Estimates, from a fitted model

For each compound: ML-estimated band gap energy [electronvolts]; ML-estimated bulk modulus [GPa]; ML-estimated formation enthalpy [eV/atom]; ML-estimated high-frequency dielectric constant; ML-estimated thermal conductivity [W m⁻¹ K⁻¹]
SnBaRb$_2$Se$_4$ | 2.5, 19.2, -1.36, 4.6, 0.74
monoclinic Na$_2$CuFe$_{0.04}$Sb$_{0.96}$Te$_3$ (P2$_1$/c) | 0.9, 22.6, -0.52, 9, 0.56
ReRb$_2$H$_9$ | 5.5, 14.6, -0.24, 2.8, 1.65
Sr$_3$BN$_3$ | 1.8, 69, -1.04, 4.7, 3.37
NaInZr0.02Sn1.98S6 | 1.9, 37.3, -0.75, 6.2, 1.34
BiSBr0.8Cl0.2 | 1.9, 28.0, -0.60, 8, 0.73
Sr$_{0.25}$Ba$_{0.75}$CN$_2$ | 3.9, 62, -0.89, 3.5, 2.85
ZrRbAsO$_5$ | 4.7, 69, -2.59, 3.1, 2.30